All results below come from a machine-learned surrogate that estimates what the named method would give; none is a calculation or measurement. Some random noise has been added.

Here the relaxed separation energy per unit area for an interface holding boron impurities at 6.3e14 cm⁻² between W (110) and Ti-terminated Ti5Si3 (0001) (Mn5Si3 structure) (remark: this method has passed no lab check, and failed one on pairs that react) is given by ML-r2SCAN+rVV10 as 5.2 J m⁻².
In the case of Ag on Si's site next to Zr on Si's site in diamond cubic Si (Fd-3m), the binding energy of the complex for neutral pair from neutral constituents (positive if bound) from ML-HSE06 is 1.5 eV.
Note that the ML-HSE06 pairing energy for neutral defects (energy released on pairing) for interstitial hydrogen adjacent to silicon-site tantalum (Hᵢ–Ta_Si) in zinc blende SiGe (atomically ordered alloy) is 1.64 eV.
Question: For indium occupying one Si site in the interfacial region of amorphous Hf0.6Mg0.4O1.6/Si (001) (remark: an idealized interface; a learned potential made the glass), what is the segregation energy (energy change on moving the dopant from inside the semiconductor to its most stable interface site) in ML-r2SCAN? Answer: about -0.2 eV.
Within the ML-HSE06 approximation, the Eb (positive if bound) for neutral defects for the complex formed by interstitial Zn and interstitial vanadium in anatase TiO2 takes the value about 0.29 eV.
The ML-HSE06 binding energy of the complex (neutral pair from neutral constituents, > 0 is attractive) for a defect pair of P on the Hf site and W at an interstitial site in zircon-type HfSiO4 is 4.52 eV.
What does ML-r2SCAN+rVV10 give for the relaxed work of separation (impurity left on the energetically preferred surface) of the Fe (110)/O-terminated PdCoO2 (0001) (delafossite structure) stack with 5.8e14 silicon atoms per square centimetre between the layers (remark: this method has passed no lab check, and failed one on pairs that react)? 3.5 J m⁻².
Note that the ML-HSE06 binding energy of the complex (> 0 is attractive) for neutral pair from neutral constituents for Re on Si's site next to interstitial F in zinc-blende SiGe (F-43m, an ordered alloy) is 0.9 eV.
ML-HSE06 | Mn on Al's site next to Se on N's site in wurtzite AlN (P63mc) | pairing energy (energy cost of separating the pair) for neutral pair from neutral constituents | about 1.71 eV
This section concerns a defect pair of substitutional antimony on the oxygen site and substitutional vanadium on the zirconium site in baddeleyite (ZrO₂), whose binding energy Eb for neutral defects (energy released on pairing) in ML-HSE06 is about 4.64 eV.
The ML-HSE06 result for the overall binding energy of a complex of one vacancy and three Te and one Bi on adjoining lattice sites in diamond cubic silicon (Fd-3m, #227) (remark: all defects neutral) is 10.16 eV.
Our ML-r2SCAN estimate of the work of adhesion (energy per area to part the interface into relaxed surfaces, leaving the impurity where the energy is lower) for an interface holding fluorine at 3/4 monolayer coverage between Au (111) and HfO2 (-111) (baddeleyite structure) (remark: not checked against measurements) is 1.5 J m⁻².
We report the ML-r2SCAN segregation energy per atom (most stable interface position minus a position inside the semiconductor) for interstitial tungsten placed at the Rh-on-Ge (110) interface (remark: an idealized interface) as about -3.7 eV.
Using ML-r2SCAN+rVV10, we find that the work of adhesion (energy per area to part the interface into relaxed surfaces, leaving the impurity where the energy is lower) for a layer of Sn (100) on a substrate of HfSi (210) (FeB structure) with oxygen impurities at 7.5e14 cm⁻² sandwiched between them (remark: this method has passed no lab check, and failed one on pairs that react) is about 0.6 J m⁻².
ML-r2SCAN segregation energy (dopant energy at the best interface site minus that inside the semiconductor) for the Al_i defect placed at the Os-on-Si (110) interface (remark: an idealized interface): about -1.64 eV.
For reference, the ML-r2SCAN segregation energy for interstitial iron at the BaSi/Si (001) interface (remark: an idealized interface) is -1.4 eV.
